At the ML-DFT-r2SCAN level, the largely disordered NbPt/a-HfO2 interface (remark: a learned potential made the glass; this method failed a lab check) shows an effective work function of 4.11 eV. According to ML-r²SCAN+rVV10, DyOCl (space group P4/nmm) (remark: 4f levels left out) has an estimated band gap of 5.45 eV.